Within ML-r²SCAN, LaFe2SbMn [Cmcm] is found to have a predicted band gap of 0.00 eV.
Ba2CuSi [R3m] was studied in ML-r2SCAN+rVV10, where its predicted band gap equals 0.00 eV.
Within ML-r²SCAN, Li1 Mo4 Ni1 [F-43m, #216] is found to have a predicted band gap of 0.00 eV.
CsRb3Au2P2 [Pm] was studied in ML-r2SCAN+rVV10, where its predicted band gap equals 1.03 eV.
Bi1 Te4 Y5 [Immm, #71] was studied in ML-GGA-PBEsol, where its predicted band gap equals 0.00 eV.
Fe7 O16 Si4 Zn1 [Pmn2₁, #31] was studied in ML-r²SCAN, where its predicted band gap equals 0.59 eV.
Within ML-r²SCAN, Al2 As8 Cu1 Rh1 Si4 [P-1, #2] is found to have a predicted band gap of 0.37 eV.
Ag8 F32 Nb1 Sc7 [P-1, #2] was studied in ML-r²SCAN, where its predicted band gap equals 0.84 eV.
Within ML-r2SCAN+rVV10, MoC₇O₅NHBi₂ [P-1, #2] is found to have a predicted band gap of 1.84 eV.
Within ML-r²SCAN, Co1 Hf6 N4 [Amm2, #38] is found to have a predicted band gap of 0.00 eV.
Within ML-r2SCAN+rVV10, Mg4 P12 Se3 Te1 [I4₁md, #109] is found to have a predicted band gap of 1.38 eV.
Within ML-r²SCAN, Cu3 Ga9 Pd1 Y3 [P4/mmm, #123] is found to have a predicted band gap of 0.00 eV.
Within ML-r²SCAN, In1 Ni1 Rh2 Sb1 [P4/nmm, #129] is found to have a predicted band gap of 0.00 eV.
Within ML-GGA-PBEsol, Al4Zn5InGa4Co2Pt6 [P21] is found to have a predicted band gap of 0.00 eV.
Sr3Ni2O6 [I4/mmm] was studied in ML-r2SCAN+U, where its predicted band gap equals 0.00 eV.
Al3 In3 Pt2 Sn1 Zr5 [P1, #1] was studied in ML-r²SCAN, where its predicted band gap equals 0.00 eV.